Machine-learning estimates for known or invented materials (not calculations)

CuSe2O5 (copper diselenite) (space group C2/c, #15) | ML-r²SCAN+rVV10 and HSE06 | ε_inf 3.66
Pb2Hf4O9F2 (space group P-1, #2) | ML-r2SCAN | ε_inf 4.47
brown phase BaNd2CuO5 | ML-HSE06 | ε_inf 4.45
Ba3In2Si3O12 (space group P-1, #2) | ML-r2SCAN | ε_inf 3.23
La2AcPuO8 (space group P2/m, #10) | ML-r2SCAN | high-frequency dielectric constant ε_∞ (r2SCAN) 5.46
Nb4InO12 (space group P1) | ML-HSE06 | ε_inf 5.13
CoGeS (space group Pbca, #61) | ML-r2SCAN | high-frequency dielectric constant ε_∞ (r2SCAN) 23.6
Bi6TeO12 (space group R-3) | ML-HSE06 | ε_inf 5.11
LuSI (space group P4/nmm) | ML-r2SCAN | high-frequency dielectric constant ε_∞ (r2SCAN) 4.93
KPb2(BO3)F2 (space group R32, #155) | ML-HSE06, on the structure from r²SCAN | HSE06 electronic dielectric constant 3.02
Bi2AlTa3O12 (space group Pc) | ML-HSE06, on the structure from r²SCAN+U | ε_inf 4.88
BaCdZn2O4 (space group I-42m, #121) | ML-r2SCAN | ε_inf 4.62
Ba2(VO3)(OH)3 (space group P-62m, #189) | ML-r2SCAN | ε_inf 3.17
Li3LuCl6 (space group C2, #5) | ML-HSE06 | ε_inf 2.84
Cs2CO3 (cesium carbonate) (space group Pnma, #62) | ML-r2SCAN | ε_inf 2.54
NaCa2FeN2 (space group P42/mnm, #136) | ML-HSE06, on the structure from r²SCAN | ε_inf 5.55
LuS(SH) (space group P21/m, #11) | ML-HSE06 | ε_inf 5.02
YAg3S2Cl2 (space group R-3m, #166) | ML-r²SCAN and r²SCAN+rVV10 | ε_inf 5.25
Cl2SbP (space group P-4m2, #115) | ML-HSE06 | ε_inf 5.62
Cs6AuH2Br3 (space group C2/m, #12) | ML-HSE06 | ε_inf 2.90
OSi3 (space group R-3, #148) | ML-HSE06 | ε_inf 7.70
Ba2ScGaS5 (space group Ibca, #73) | ML-HSE06 | ε_inf 5.22
As2S3 (arsenic trisulfide) (space group R-3m, #166) | ML-r²SCAN and r²SCAN+rVV10 | ε_inf 19.5
ScTaO4 (scandium tantalate) (space group C2/c, #15) | ML-r2SCAN | ε_inf 4.83
YAs(PO4)2(SO4) (space group Cc, #9) | ML-r2SCAN | high-frequency dielectric constant ε_∞ (r2SCAN) 2.61
ZrMnCr3O12 (space group Aea2) | ML-HSE06 | ε_inf 3.83
NASICON-type silver titanium phosphate | ML-HSE06 | ε_inf 3.43
Sr(H2PO4)2·2H2O (space group P21/c, #14) | ML-r²SCAN and r²SCAN+rVV10 | ε_inf 2.40
ordered Mg0.25Zn0.75Te (space group Pmn21, #31) | ML-HSE06 | ε_inf 6.59
CaZnNiTi3O9 (space group P-1, #2) | ML-HSE06 | ε_inf 4.56
MnSeO3 (manganese selenite) (space group P21/m, #11) | ML-HSE06 | ε_inf 3.44
Sc2TcO5 (space group C2/c, #15) | ML-HSE06 | ε_inf 5.01